Neural-network predictions (not calculations).

With ML-r2SCAN with HSE06's shift, we obtain for amorphous Y2O3-BaO (49.3 mol% Y2O3, balance BaO) (remark: a learned potential made the glass; this method failed a lab check) a predicted band gap energy by the Tauc method of 4.60 eV.

With ML-r2SCAN, we obtain for the (11-22) LuMoO3 surface (space group P6_322) a VBM depth below vacuum of 3.77 eV.

With ML-r2SCAN+rVV10, we obtain for KSn9O18 (space group P-3m1) a bulk elastic modulus of 62 GPa.

Calculations on amorphous As20Ge19Te61 with ML-r2SCAN+rVV10 (remark: a learned potential made the glass) yield a modulus of elasticity of 20.4 GPa.

Calculations on amorphous ZrO2-TiO2-HfO2-La2O3 (33.2 mol% TiO2, 13.9 mol% HfO2 and 7 mol% La2O3, balance ZrO2) with ML-r2SCAN+rVV10 (remark: a learned potential made the glass) yield a modulus of elasticity of 125 GPa.

Calculations on Sr2LiAl4Fe2RhAu4 (space group C2/c) with ML-r2SCAN yield a shear elastic modulus of 34.6 GPa.

Calculations on the Pb(111)–Zr-terminated Zr2SnC(0001) (211 MAX structure) interface with ML-r2SCAN+rVV10 (remark: this method failed a lab check) yield a work of separation (WoS) of 2.68 J m-2.

With ML-r2SCAN+rVV10, we obtain for CoInGaO4 in bilayer form (remark: this method failed a lab check) an interlayer separation energy of 0.399 J m-2.

With ML-r2SCAN+rVV10 with HSE06 band edges, we obtain for Pm-3n Mo3Si(111) on P-3m1 BaMg2P2(0001) (remark: this method failed a lab check) an electron injection barrier of 0.25 eV.

With ML-r2SCAN, we obtain for RaTm2Se4 (space group Pnma) (remark: 4f levels left out) a predicted bandgap energy of 1.83 eV.

With ML-HSE06 + spin-orbit coupling, we obtain for the GaAs0.4375P0.5625/Al0.625Ga0.375As0.125Sb0.875 heterojunction, coherently strained to (001)-oriented InP (remark: this method failed a lab check) a valence band step from Al0.625Ga0.375As0.125Sb0.875 to GaAs0.4375P0.5625 of -0.44 eV.

With an ML model of the study of a defect (r2SCAN, against HSE06's band edges), we obtain for H_i in LaBiO3 (space group R3c) (remark: further charges may be stable) a ΔEf of the defect at midgap under optimal growth conditions for its formation of 0.65 eV.

With ML-HSE06, we obtain for TmS (space group P4/nmm) (remark: 4f levels left out) a predicted bandgap energy of 0.00 eV.

With ML-r2SCAN, we obtain for the (11-20) CdSnAsP surface (space group R-3c) an E_surf of 0.52 J m-2.

With ML-r2SCAN, we obtain for Li8Y15Zr5O32 (space group Pnma) a free-carrier plasma frequency of 1.18 eV.

Calculations on Y2MnIr3 (space group R-3m) with ML-r2SCAN yield a heat of formation of -0.83 eV per atom.